Rough figures, taken from calculations and perturbed at random.

If approximate dielectric-dependent hybrid+SOC is used for the interface of β-(AlxGa1−x)2O3 (x = 0.375) with β-(AlxGa1−x)2O3 (x = 0.75), pseudomorphic on β-Al1.5Ga0.5O3(001), the resulting conduction band offset of β-Al1.5Ga0.5O3 with respect to β-Al0.75Ga1.25O3 is 0.99 eV.
Note on the CaMg2Bi2(0001)/Sb2Te3(0001) heterojunction: valence band offset of CaMg2Bi2 with respect to Sb2Te3 with approximate r2SCAN+rVV10 with HSE06 band edges is about 0.50 eV.
The approximate r²SCAN value of the partition energy E_part (in Al0.5Ga0.5As − in GaAs) for In replacing Al or Ga at the interface of Al0.5Ga0.5As grown on GaAs(001) (1.56×10¹⁴ per cm²) is about -0.2 eV.
According to approximate r²SCAN, the GB segregation free energy for the Fe impurity in Cu at T = 450 K equals about -0.28 eV.
For a system consisting of Hf3Si2 on AlAs(110) (remark: this method failed a lab check: a barrier's change between two contacts on one III–V crystal; this method failed a lab check: a barrier's change between two nitrides or other such compounds on Si or Ge), the approximate r2SCAN with HSE06 band edges Schottky barrier height for electrons is 1.14 eV.
[approximate r²SCAN] The energy of segregation to the interface from within In0.5Ga0.5As for interstitial Cu at the In0.5Ga0.5As/InP(001) interface (1.43×10¹⁴ per cm²) is 0.07 eV.
Approximate HSE energy for In-site substitution in the InP interior with respect to the main interfacial site for Sn in place of Al or In at the interface of In0.5Al0.5As on InP(001) (1.43×10¹⁴ per cm²): 0.2 eV.
The approximate HSE number for the complex binding energy (isolated defects minus complex) for neutral defects of a Sb–As defect pair (SbGe–AsGe) in Ge-I is about -0.09 eV.
The approximate r²SCAN value of the E(d = 5.91 Å) − E(nearest pair) for q = +1 (lowest found) for an O–N defect pair (OP–NP) in zincblende InP (F-43m) is about 0.04 eV.
